## cubic Bi1 Rh1 S1 (P2_13, no. 198)
ML-r2SCAN results
wavenumber of the most intense infrared band: 238 cm^-1

## rhombohedral Cr1 F6 Pd1 (R-3, no. 148)
ML-r2SCAN and HSE06 results
wavenumber of the most intense infrared band: 526 cm^-1

## Lu2W3O12 (Pbcn)
ML-r2SCAN and HSE06 results
wavenumber of the most intense infrared band: 878 cm^-1

## triclinic In2 S5 Te1 (P1, no. 1)
ML-r2SCAN+rVV10 and PBEsol+U results
wavenumber of the most intense infrared band: 229 cm^-1

## monoclinic As3 Au7 O18 (C2/m, no. 12)
ML-r2SCAN results
wavenumber of the most intense infrared band: 638 cm^-1

## orthorhombic Ba1 Mn1 Te3 Zn1 (Cmcm, no. 63)
ML-r2SCAN+rVV10 and PBEsol+U results
wavenumber of the most intense infrared band: 118 cm^-1

## rhombohedral Ho1 Na1 O2 (R-3m, no. 166)
ML-r2SCAN results
wavenumber of the most intense infrared band: 256 cm^-1

## orthorhombic N1 P1 Ra3 (Pnma, no. 62)
ML-r2SCAN results
wavenumber of the most intense infrared band: 159 cm^-1

## monoclinic C12H14Br2N2Zn (C2/c, no. 15)
ML-r2SCAN+rVV10 and r2SCAN results
wavenumber of the most intense infrared band: 1661 cm^-1

## NdSc2Al2Ga3O12 (R3m)
ML-r2SCAN results
wavenumber of the most intense infrared band: 417 cm^-1

## triclinic Co1 F6 Li1 (P-1, no. 2)
ML-r2SCAN+U+rVV10 and HSE06 results
wavenumber of the most intense infrared band: 616 cm^-1

## triclinic Ga4 Hf3 O12 (P-1, no. 2)
ML-r2SCAN results
wavenumber of the most intense infrared band: 411 cm^-1